Machine-learning estimates, not calculations

ML-predicted HSE06 predicts that one Y atom in place of a host Ga atom with a single N atom replacing O as its nearest neighbour in InGaZnO4 (P2/m) (an ordered alloy) has a binding energy associated with N_O(0) + Y_Ga(0) → N_O–Y_Ga(0) of -0.25 eV.
estimated HSE06 predicts that a complex of As replacing an O atom and a vacant Zr site in monoclinic ZrO2 (P21/c) has a stabilization energy of the pair in As_O(+3) + v_Zr(0) → As_O–v_Zr(+3) of 8.08 eV.
ML-estimated HSE06 gives the first-neighbour pair formed by Te occupying one C site and Be substituting for Si in 4H-SiC a defect-pair binding energy for Be_Si(-2) + Te_C(+2) → Be_Si–Te_C(0) of 3.5 eV.
ML-HSE06 gives a Ge_Zr substitution paired with Sr replacing a Hf atom in Hf0.5Zr0.5O2 in hafnia's polar orthorhombic form, with Hf and Zr in alternate (001) planes a complex binding energy, Ge_Zr(0) + Sr_Hf(0) → Ge_Zr–Sr_Hf(0) of 1.02 eV.
ML-predicted HSE06 predicts that the N_O-Cu_i pair in β-Ga2O3 has a binding energy (positive if they attract) (Fermi level at mid-gap) of 0.75 eV.
ML-estimated HSE06 gives Sc on Si's site next to a vacancy of O in quartz (SiO2) (P3221) a binding energy (positive if they attract) (Fermi level at the conduction band's bottom) of 0.36 eV.
ML-HSE06 gives Y on the Ga sublattice and H at an interstitial site side by side in wurtzite GaN (P63mc) a pair binding energy at total charge +1 of 0.54 eV.
surrogate HSE06 predicts that Li occupying one Si site and a single As atom replacing N side by side in beta-Si3N4 has a binding energy (positive if they attract) (As_N(0) + Li_Si(-3) → As_N–Li_Si(-3)) of 0.59 eV.
ML-estimated HSE06 gives the nearest-neighbour configuration of an extra H atom between lattice sites and Te occupying one C site in diamond a binding energy for Te_C(+2) + H_i(0) → Te_C–H_i(+2) of 0.06 eV.
ML-estimated HSE06 predicts that an O atom at an interstitial site beside interstitial H in cubic InP (F-43m) has a binding energy of the neutral pair of 0.43 eV.
estimated hybrid DFT (HSE06) gives a Si-on-Hf substitution adjacent to vanadium in an interstitial position in o-HfO2 (Pca21, #29) an Eb for Si_Hf[0] + vanadium_i[+1] ⇌ (Si_Hf–vanadium_i)[+1] (positive = bound) of 1.23 eV.
estimated HSE06 gives the Al vacancy and a single Cd atom replacing Al on neighbouring sites in α-Al2O3 (R-3c) a binding energy (positive if they attract) (Fermi level at the valence band's top) of 0.02 eV.